crystal	space group	system	functional	remark	result
LaPb3(100) (Pm-3m)/CaSe(100) (Fm-3m)	-	-	ML-r²SCAN+rVV10 with HSE06 band edges	this method failed a lab check	electron injection barrier 0.53 eV
Zn11Ni8CaGe4	Imm2	-	ML-r²SCAN+rVV10	-	heat of formation -0.24 eV/atom
SnBeSe3	I-42d	-	ML-r²SCAN+rVV10	-	heat of formation -0.56 eV/atom
Ge/Si0.4375Ge0.53125Sn0.03125, pseudomorphic on Ge(001)	-	-	ML-HSE06 + SOC	this method failed a lab check	conduction band step from Ge to Si0.4375Ge0.53125Sn0.03125 -0.23 eV
BaSr(CO3)2	P21/m	O vacancy	ML-r²SCAN with HSE06 band edges	further charges may be stable	acceptor ionization energy (0/1-) 5.54 eV
GaInAlAsSe6	C2/c	-	ML-r²SCAN+D4	-	heat of formation -0.58 eV/atom
CaSe2O5	P2_1/c	-	ML-hybrid DFT (HSE06)	-	electronic contribution to the dielectric constant 2.97
WCrInO6	P-31c	300 K	ML-r²SCAN+U	-	κ_lat without phonon-isotope scattering 10.1 W m⁻¹ K⁻¹